| formula | functional | remark | electron barrier from the first layer into the second [eV] |
|---|---|---|---|
| SrSnO3/YScO3 on CaZrO3(001) | an ML model of a dielectric-dependent hybrid + SOC | this method failed a lab check | 3.01 |